rutile-type CoF2, for T = 300 K / ML-r2SCAN+U / phonon thermal conductivity of the isotopically pure crystal: 10.9 W/mK